V4ZnO2S in P-6m2, #187 by ML-r2SCAN -> plasma frequency 2.04 eV
Zr10V3Pt3WN2 in R-3m by ML-r2SCAN -> predicted band gap 0.00 eV